Surrogate-model predictions

formula & symmetry & case & functional & remark & result \\
\hline
hexagonal C1 Si1 & P6_3mc & Ni interstitial migration, 4H, +1 charge state & ML-r²SCAN & - & migration barrier 1.57 eV \\
corundum (Al2O3) & - & Cu-Ti pair (Cu_i–Ti_Al) & estimated HSE & - & pair binding energy (energy released on pairing) for Ti_Al⁺ + Cu_i⁺ -> (Ti_Al-Cu_i)²⁺ -0.1 eV \\
sphalerite ZnTe & - & Na-Ca pair (Na_Zn–Ca_Zn) & ML-HSE & - & pair binding energy (energy released on pairing) for Ca_Zn⁰ + Na_Zn⁻ + h⁺ -> (Ca_Zn-Na_Zn)⁰ 0.06 eV \\
monoclinic HfO2 & - & Si-Sc pair (Si_Hf–Sc_Hf) & ML-HSE & shallow levels aren't counted & (0/−) defect level above the top of the valence band 0.98 eV \\
bixbyite In2O3 & - & Zn-Si pair (Zn_In–Si_O) & ML-predicted HSE & shallow levels aren't counted & (3+/+) defect level above the top of the valence band 2.35 eV \\
bixbyite Sc2O3 & - & Cu-F pair (Cu_i–F_O) & ML-estimated HSE & shallow levels aren't counted & (0/2−) defect level above the top of the valence band 5.31 eV \\
monoclinic ZrO2 & - & Li-vacancy pair (Li_i–Va_Zr) & estimated HSE & - & pair binding energy (energy released on pairing) for Fermi level at the host's own trapped hole's level 1.72 eV \\
alpha-quartz GeO2 & P3121 & In on Ge's site next to N on O's site & surrogate HSE & shallow levels aren't counted & (0/−) defect level above the top of the valence band 2.69 eV \\
α-quartz SiO2 & - & P-Ge pair (P_Si–Ge_Si) & ML-predicted HSE & shallow levels aren't counted & (+/−) defect level below the bottom of the conduction band 2.26 eV \\
hexagonal GaN & - & C-Ag pair (C_i–Ag_Ga) & estimated HSE & shallow levels aren't counted & (+/0) defect level below the bottom of the conduction band 2.41 eV \\
2H-AlN & - & Ni-Sn pair (Ni_i–Sn_Al) & ML-estimated HSE & - & pair binding energy (energy released on pairing) for EF = Ev + Eg/2 0.28 eV \\
hexagonal La2O3 & P-3m1 & Sn-Re pair (Sn_La–Re_La) & ML-estimated HSE & shallow levels aren't counted & (2−/3−) defect level above the top of the valence band 4.59 eV \\